# Predictions of a model fitted to DFT for possibly hypothetical materials (not simulated directly)

With ML-HSE06, we obtain for MgPdBr6 in R-3m an estimated band-gap energy of 1.3 eV.
Calculations on Sr2Sc4As3O2 in I4/mmm with ML-HSE06 yield an estimated band-gap energy of 0.0 eV.